# Neural-network predictions for materials that may not exist (not simulated directly)

crystal & symmetry & method & result \\
\hline
Al3Bi3SO & P21 & ML-r2SCAN+rVV10 & plasma frequency 3.27 eV \\
AuGeRh$_{2}$ & Pmm2 & ML-r2SCAN+rVV10 & plasma frequency 4.81 eV \\
intermetallic HfNi$_{5}$ & Cmmm & ML-DFT (r2SCAN) & plasma frequency 3.66 eV \\
MgIrCl6 & C2 & ML-r2SCAN+rVV10 & plasma frequency 1.01 eV \\
RhW$_{23}$N$_{48}$ (rhodium tungsten nitride) & C222 & ML-DFT (r2SCAN) & plasma frequency 0.82 eV \\
intermetallic AuIn$_{3}$ & Pm$\bar{3}$m & ML-r2SCAN, from the Fermi surface & mean plasma frequency 9.00 eV \\
MgScTa2Os4 & P2/m & ML-DFT (r2SCAN) & plasma frequency 4.62 eV \\
intermetallic LaPtCuSn$_{2}$ & I$\bar{4}$m2 & ML-DFT (r2SCAN) & plasma frequency 5.11 eV \\
YFeRuP2 & I-4m2 & ML-DFT (r2SCAN) & plasma frequency 3.74 eV \\
intermetallic BaPd$_{3}$Sn & Imma & ML-DFT (r2SCAN) & plasma frequency 3.17 eV \\
Sc$_{4}$TiTe$_{3}$ (scandium titanium telluride) & P6$_{3}$/mmc & ML-DFT (r2SCAN) & plasma frequency 1.74 eV \\
Ti2Rh4Zn3 & C2/m & ML-DFT (r2SCAN) & plasma frequency 3.32 eV \\
Fe3Pt4Zr & Pmmm & ML-DFT (r2SCAN) & plasma frequency 4.37 eV \\
Sc6InP2Zr3 & C2/m & ML-DFT (r2SCAN) & plasma frequency 1.96 eV \\
intermetallic Mg$_{4}$Mn$_{2}$CoPd$_{15}$ & P$\bar{6}$m2 & ML-DFT (r2SCAN) & plasma frequency 3.90 eV \\
YCu$_{16}$P$_{2}$Pb$_{2}$Au$_{4}$ & P4/mmm & ML-DFT (r2SCAN) & plasma frequency 4.32 eV \\